Predictions of a model fitted to DFT for known or invented materials (not first-principles results)

We ran ML-r2SCAN+U on KFe2(PO4)2 (P2_1/c, #14) (remark: without LO-TO splitting) and found that its highest-frequency Γ mode without LO–TO splitting is 1170 cm^-1.

When ZrGe2W6O24 (P-1) is calculated with ML-r²SCAN, the static relative permittivity is 33.9.

When MgWN2 (P6_3/mmc, #194) is calculated with ML-DD-RSH-CAM with spin-orbit coupling, the predicted Eg is 1.30 eV.

We ran ML-HSE06 on a learned potential's paths on Cd_i migration in BaCdGaAsO2 (Pna2_1, #33) (ion charge: 2, path: the easiest) and found that its E_mig is 0.16 eV.

When amorphous Ta49Hf26Ge25 oxide is calculated with ML-r²SCAN (remark: a learned potential made the glass), the ε(0) is 14.3.

When FeTa2N3 (P6_3/mmc, #194) is calculated with ML-r²SCAN, the incompressibility is 302 GPa.

We ran ML-r²SCAN on amorphous Co–Ga–B (67 at.% Co, 14 at.% Ga and 19 at.% B) (remark: a learned potential made the glass; the modulus is about 15% above a fully relaxed glass's) and found that its E-modulus is 159 GPa.

When CrSnO2 (R-3m, #166) is calculated with ML-r²SCAN, the E_f is -1.77 eV atom⁻¹.